Output of a DFT surrogate for materials that may not exist (not first-principles results).

ML-r2SCAN+rVV10 run on tetragonal Ra₄PtS₃ (I4/mmm, #139) finished: bulk elastic modulus = 41.9 GPa